Surrogate-model predictions (not first-principles results):

crystal	symmetry	method	bulk resistivity at room temperature [μΩ-cm]
Sb3Te	Fm-3c, No. 226	ML-DFT (r2SCAN)	14
Ti3GaC2	I422	ML-DFT (r2SCAN)	24
UAg3B	Pm-3m, No. 221	ML-DFT (PBEsol)	51
VNbB3	Cmmm, No. 65	ML-DFT (PBEsol)	10